Estimates, from a fitted model

For each compound: ML-estimated bulk modulus [GPa]; ML-estimated CTE [ppm/K]; ML-estimated enthalpy of formation ΔH_f [eV/atom]
LaAl$_{0.13}$Ni$_{4.87}$ is 136, 12.0, -0.27
YH$_{1.6}$F$_{0.4}$ is 78, 14.4, -1.3
trigonal Fe$_{0.982}$Mn$_{0.018}$O$_{2}$H$_{2}$ (P$\bar{3}$m1) is 48.7, 16.1, -1.2
PdIr$_{3}$Fe$_{4}$ is 219, 9.0, -0.10
cubic NbC$_{0.6525}$B$_{0.2175}$ (Fm$\bar{3}$m) is 277, 7.1, -0.73
Ta$_{3}$RbSe$_{2}$O$_{12}$ is 63, 10.0, -2.3
Ce$_{6}$Se$_{4}$BrN$_{3}$ is 66, 11.7, -2.2
CrSiS$_{3}$ is 40.4, 11.7, -0.9
SnCrTe$_{3}$ is 33.2, 12.7, -0.31
Mg$_{0.3}$Fe$_{0.7}$O is 154, 11.4, -2.0
Zn$_{2}$As$_{2}$S$_{7}$ is 24.4, 12.8, -0.37
Ba(AsO3)2 is 91, 9.0, -2.0
cubic SnC$_{1.8}$N$_{0.2}$ (Pa$\bar{3}$) is 114, 8.0, 0.49
EuY12O19 is 144, 8.0, -3.9
SbPb is 45.5, 19.3, -0.10
OsBiCa$_{2}$O$_{6}$ is 124, 10.0, -2.1
Ta$_{0.96}$S$_{0.04}$C$_{0.98}$ is 337, 7.2, -0.73
Cu$_{1.8}$Cd$_{0.2}$Sr$_{2}$O$_{7}$ is 72, 15.2, -1.5
GaLa is 54, 12.7, -0.66
YbMg is 28.7, 21.0, -0.14
hexagonal FeAsRh (P$\bar{6}$2m) is 155, 13.0, -0.35
Bi$_{4}$Te$_{2}$MoOF$_{5}$ is 49.4, 19.3, -1.5
FeCa$_{2}$O$_{6}$I is 114, 13.4, -2.1
cubic Al$_{0.8}$Co$_{6.32}$W$_{0.704}$Cu$_{0.176}$ (Pm$\bar{3}$m) is 199, 11.1, -0.09
VLaS$_{4}$ is 52, 11.3, -1.5
Ca$_{4}$Ge$_{3}$H$_{2}$O$_{11}$ is 77, 8.5, -2.5
Ga1.01Pt2.99 is 241, 11.0, -0.44
monoclinic IrNiSc$_{2}$O$_{6}$ (P2$_{1}$/c) is 196, 8.0, -2.4
rhombohedral Ni$_{2}$V$_{2}$CaO$_{8}$ (R$\bar{3}$) is 90, 9.8, -2.3
NH$_{4}$Sb$_{4}$O$_{6}$I is 27.4, 19.7, -1.0
SrMgC$_{2}$O$_{6}$ is 83, 15.6, -2.4
hexagonal LiBrO$_{3}$ (P6$_{3}$) is 30.2, 41.5, -0.74